# Values estimated by a neural network for materials that may not exist (not simulated directly)

ML-r²SCAN+rVV10 shifted to the HSE06 gap run on Cs6GaAg3Sb4 [Cmcm, no. 63] finished: ideal PCE at 0.5 μm absorber thickness (direct transitions only) = 24 %
ML-r²SCAN+rVV10 run on Sm6H18Br2N2S2 [P-1, no. 2] finished: average sound velocity = 2.3 km/s
ML-r2SCAN meta-GGA run on Sc2Al2Ag3Pt2 [P42/m] finished: dip reflectance = 45 %
ML-r²SCAN with HSE06 band edges run on Ra2NpAmO6 [Fm-3m], Pa on Np's site, in the growth that favours it most (remark: further charges may be stable) finished: formation energy E_f of the defect with charge +1 for a Fermi level at the top of the valence band = -0.1 eV